ML estimates for materials that may not exist

[an ML model of a dielectric-dependent hybrid with spin–orbit coupling] β-Al0.5Ga1.5O3/β-In0.5Ga1.5O3 on β-In0.5Ga1.5O3(010) (remark: this method failed a lab check): electron barrier from the first layer into the second = -0.7 eV